Estimates, from a fitted model

For each compound: ML-estimated bandgap [eV]; ML-estimated tensile modulus [GPa]; ML-estimated highest phonon frequency [cm-1]; ML-estimated thermal conductivity k [W/(m K)]; ML-estimated Debye temperature [K]
Nb3NdSr3O12: 4.19 159 852 1.12 428
HgY2S4: 1.96 62 345 1.89 229
Cs4CdY0.02P1.98: 1.35 16.5 336 0.63 123
Ga1.5Cu0.6Se2.4: 1.61 73 256 3.93 265
SrSbS [#198]: 1.14 58 279 1.28 232
Dy2BaSe4: 2.17 71 201 1.34 222
SrLi2SnSe0.2S3.8: 2.92 53 418 1.57 288
GaAs0.06P0.94: 2.18 134 378 37.5 436
In2YAs3 [#216]: 0.69 64 232 2.71 236
Te4H5NO4S: 2.41 24.9 2541 0.90 199
In3Ge3HSe8: 1.62 34.9 768 0.96 173
Nb3RbO8: 3.61 115 1002 1.88 375
Hg3H2O2 [#14]: 2.16 26.7 1629 1.30 134
Ge0.55Sn0.45Sb2Te4: 0.38 48.1 171 0.62 173
Ba0.7Sr0.3Si2: 1.25 76 459 9.8 320
As3Cd3Nd: 0.45 74 203 1.93 229